These calculated values have been blurred a little, so none is exact.

The approximate DFT-r2SCAN functional places the shift of the band offsets (AlAs less GaAs) for the AlAs/GaAs(001) heterostructure with an interfacial As atom replaced by Bi (at a coverage of 1.56 × 10¹⁴ atoms cm⁻²) at 0.0 eV.
What does approximate DFT-HSE06 give for the shift of the band offsets (In0.5Al0.5P less In0.5Ga0.5P) of substitutional Sc on the Al, Ga or In site at the In₀.₅Al₀.₅P/In₀.₅Ga₀.₅P(001) heterointerface (at a coverage of 1.55 × 10¹⁴ atoms cm⁻²)? 0.02 eV.
The predicted shift of the band offsets (Si less Si0.75Ge0.25) for O in an interfacial interstitial site of the Si-on-Si₀.₇₅Ge₀.₂₅(001) heterostructure (at a coverage of 0.83 × 10¹⁴ atoms cm⁻²) (remark: the alloy is an ordered stand-in; a nearly equal site gives another shift), using approximate DFT-r2SCAN, is about 0.02 eV.
For the chlorine interstitial at the interface between InAs and the GaSb(001) substrate (at a coverage of 1.33 × 10¹⁴ atoms cm⁻²), the shift of the band offsets (InAs less GaSb) expected from approximate DFT-HSE06 is 0.16 eV.
Method: approximate DFT-r2SCAN; property: shift of the band offsets (Al0.25Ga0.75As less GaAs); structure: Sc in place of Al or Ga at the interface of Al0.25Ga0.75As on GaAs(001) (1.56×10¹⁴ per cm²); value: 0.01 eV.
At the approximate DFT-HSE06 level, the shift of the band offsets (GaAs less Ge) for substitutional Pb on the Ge site at the GaAs/Ge(110) interface (at a coverage of 1.46 × 10¹⁴ atoms cm⁻²) is 0.06 eV.
With exchange and correlation described by approximate DFT-HSE06, the shift of the band offsets (In0.5Ga0.5As less InP) for Sb_As or Sb_P at the In₀.₅Ga₀.₅As/InP(001) interface (at a coverage of 1.43 × 10¹⁴ atoms cm⁻²) is about 0.04 eV.
The approximate DFT-r2SCAN shift of the band offsets (InAs less GaSb) for the InAs/GaSb(001) heterostructure with an interfacial Ga atom replaced by Al (at a coverage of 1.33 × 10¹⁴ atoms cm⁻²) is 0.0 eV.
Method: approximate DFT-r2SCAN; property: shift of the band offsets (In0.25Ga0.75N less GaN); structure: Cd_Ga or Cd_In at the In₀.₂₅Ga₀.₇₅N/GaN(0001) interface (at a coverage of 2.85 × 10¹⁴ atoms cm⁻²) (remark: a nearly equal site gives another shift); value: about 0.2 eV.
The shift of the band offsets (Al0.25Ga0.75N less GaN) that approximate DFT-r2SCAN assigns to In in place of Al or Ga at the interface of Al0.25Ga0.75N on GaN(0001) (2.85×10¹⁴ per cm²) is -0.1 eV.
At the approximate DFT-r2SCAN level, the shift of the band offsets (AlN less GaN) for the AlN/GaN(0001) heterostructure with an interfacial N atom replaced by As (at a coverage of 0.71 × 10¹⁴ atoms cm⁻²) is -0.07 eV.
At the approximate DFT-r2SCAN level, the shift of the band offsets (Al0.25Ga0.75As less GaAs) for the chlorine interstitial at the interface between Al₀.₂₅Ga₀.₇₅As and the GaAs(001) substrate (at a coverage of 1.56 × 10¹⁴ atoms cm⁻²) is 0.03 eV.
For a system consisting of N in place of Si at the interface of GaP on Si(001) (1.69×10¹⁴ per cm²) (remark: another sort of site lies lower), the approximate DFT-r2SCAN shift of the band offsets (GaP less Si) is -0.02 eV.
If approximate DFT-HSE06 is used for N in place of Ge or Si at the interface of Si on Si0.75Ge0.25(001) (1.66×10¹⁴ per cm²) (remark: another sort of site lies lower; the alloy is an ordered stand-in; a nearly equal site gives another shift), the resulting shift of the band offsets (Si less Si0.75Ge0.25) is about -0.1 eV.
If approximate DFT-r2SCAN is used for the Al₀.₂₅Ga₀.₇₅N/GaN(0001) heterostructure with an interfacial N atom replaced by As (at a coverage of 0.71 × 10¹⁴ atoms cm⁻²), the resulting shift of the band offsets (Al0.25Ga0.75N less GaN) is about -0.1 eV.
